Provenance: each value below was estimated by a machine-learned model emulating the named method, and none was calculated or measured. Some random noise has been added.

We report the ML-estimated hybrid DFT (HSE06) incremental interstitial binding energy for an extra Pt atom between lattice sites added to the dopant-decorated vacancy Ge2V in Si (remark: all defects neutral) as 4.6 eV.
Based on ML-estimated hybrid DFT (HSE06), the binding energy (neutral defects, positive if bound) for a complex of a substitutional vanadium dopant and a substitutional Cu dopant in diamond cubic Si (Fd-3m) is estimated at 1.3 eV.
We consider the SZn3V complex in diamond cubic silicon (Fd-3m, No. 227), for which the ML-estimated hybrid DFT (HSE06) total complex binding energy (summed formation energies of the neutral constituents minus that of the neutral cluster) is 8.1 eV.
When the Be4V complex in Ge after capturing Fe at an interstitial site is treated with ML-estimated hybrid DFT (HSE06), the capture energy (drop in energy on adding one neutral interstitial to the neutral cluster) is 1.46 eV.
This section concerns the Be_Ge–Cr_i center in zinc-blende SiGe (F-43m, ordered alloy), whose E_bind (neutral pair from neutral constituents, positive means attraction) in ML-estimated hybrid DFT (HSE06) is 1.8 eV.
Here the binding energy (positive if they attract) (between neutral defects) for a vacancy of Ge next to Au on Ge's site in diamond-cubic Ge (Fd-3m) is given by ML-estimated hybrid DFT (HSE06) as 1.3 eV.
For reference, the ML-estimated hybrid DFT (HSE06) binding energy (positive if they attract) (between neutral defects) for a Se–As defect pair (Se_Si–As_Si) in diamond cubic silicon is 0.6 eV.
Result for the Au-Ag pair (AuGe–AgSi) in zincblende Si<sub>0.5</sub>Ge<sub>0.5</sub> (#216, ordered alloy phase), ML-estimated hybrid DFT (HSE06) level, complex binding energy (neutral defects, energy released on pairing): about 1.1 eV.
Next is a pair made of Pd on the Si site and a Li interstitial defect (Pd_Si–Li_i) in zinc-blende SiGe (an ordered alloy), where ML-estimated hybrid DFT (HSE06) puts the complex binding energy (positive means attraction) for neutral defects at 1.7 eV.
Note on a monovacancy with one In substituted in its first shell in Ge with one O atom in an interstitial position attached (remark: all defects neutral): incremental interstitial binding energy with ML-estimated hybrid DFT (HSE06) is 1.77 eV.
[ML-estimated hybrid DFT (HSE06)] The incremental interstitial binding energy for a cluster of two Sb substituted next to a vacancy in Si after capturing one Nb atom in an interstitial position (remark: all defects neutral) is 2.3 eV.
Note on interstitial Ni next to interstitial Zn in zinc-blende SiGe (F-43m, an ordered alloy): binding energy of the complex (isolated defects minus complex) for neutral pair from neutral constituents with ML-estimated hybrid DFT (HSE06) is about 0.4 eV.
ML-estimated hybrid DFT (HSE06) predicts the E$_{bind}$ (neutral defects, energy released on pairing) for a complex of a rhenium substitutional on germanium and a sodium substitutional on germanium in zinc-blende SiGe (an ordered alloy) to be 1.2 eV.
Going by ML-estimated hybrid DFT (HSE06), the binding energy (positive if they attract) (between neutral defects) for substitutional Sb next to Zn at an interstitial site (Sb_Si–Znᵢ) in diamond cubic silicon (#227) should be 0.4 eV.
For the binding energy of the added interstitial for the complex formed when an extra Ni atom between lattice sites joins the dopant-decorated vacancy Si2V in diamond-cubic Ge (remark: all defects neutral), the ML-estimated hybrid DFT (HSE06) value is 3.6 eV.
In the case of a single P2BeV defect in Si-I, the total binding energy (neutral cluster relative to all its separate neutral parts, positive if bound) from ML-estimated hybrid DFT (HSE06) is 4.82 eV.
If you need the E_bind for neutral defects (positive means attraction) for In at a substitutional site next to the Cl interstitial (In_{Ge}–Clᵢ) in α-germanium, ML-estimated hybrid DFT (HSE06) gives about 0.72 eV.
